{"compound": "MnPd₈Pt₂", "space_group": "C2/m, No. 12", "method": "ML-DFT-r2SCAN", "S-wave velocity VS [km/s]": 2.19}
{"compound": "Sr8Mn9Ga4Ge3Pd16", "space_group": "P-6m2", "method": "ML-DFT-r2SCAN", "minimum principal-axis bare plasma energy ħω_p,min [eV]": 1.73}
{"compound": "LaCa₂YAg", "space_group": "Im-3m, No. 229", "method": "ML-DFT-r2SCAN", "cohesion energy [eV per atom]": 3.02}
{"compound": "RhPt12Ga3", "space_group": "P4/mmm", "method": "ML-DFT-r2SCAN", "density of electronic states at εF [per eV per atom]": 0.87}
{"compound": "FeGaIrAl", "space_group": "F-43m, No. 216", "method": "ML-DFT-r2SCAN", "interband ε2 at 2 eV": 18.1}
{"compound": "La2Y4Bi2AsS3", "space_group": "Cm", "method": "ML-DFT-r2SCAN", "density of states at the Fermi level [per eV per atom]": 0.358}
{"compound": "CsRbK₂OBr₂", "space_group": "I4mm, No. 107", "method": "ML-r2SCAN shifted to the HSE06 gap", "index of refraction for c-polarized light (589 nm)": 1.71}
{"compound": "Cu₂O₃", "space_group": "R-3c, No. 167", "method": "ML-DFT-HSE06", "birefringence": 0.199}
{"compound": "Ba7Hf2Nb4O21", "space_group": "R-3m", "method": "ML-r2SCAN shifted to the HSE06 gap", "index of refraction for c-polarized light (589 nm)": 2.13}
{"compound": "MnNi₅Ga₄", "space_group": "P4/mmm, No. 123", "method": "ML-DFT-r2SCAN", "abs. cross section per particle volume (small sphere in water, 400–700 nm) [μm²/μm³]": 21.2}
{"compound": "Sc₄NiZn₃", "space_group": "P4/mmm, No. 123", "method": "ML-DFT-r2SCAN", "mean imaginary part of the interband dielectric function from 800 to 2500 nm": 16.0}
{"compound": "Ru₂Pd₄Pt₃", "space_group": "C2/m, No. 12", "method": "ML-DFT-r2SCAN", "ρλ product along the best axis [×10⁻¹⁶ Ω m²]": 8.3}
{"compound": "Te₁₂SiB₅", "space_group": "P-3, No. 147", "method": "ML-DFT-r2SCAN", "λ × ρ0 [×10⁻¹⁶ Ω m²]": 88}
{"compound": "BaSrCa8S10", "space_group": "C2/m", "method": "ML-r2SCAN+rVV10", "energy of zero-point lattice vibrations [meV/atom]": 34.9}
{"compound": "Y₂RhZnSi₄", "space_group": "Amm2, No. 38", "method": "ML-DFT-r2SCAN", "DFT+SOC formation energy [eV per atom]": -0.75}
{"compound": "Mg₃Ga₂Al₃", "space_group": "P6₃/mmc, No. 194", "method": "ML-DFT-r2SCAN", "universal anisotropic index": 1.55}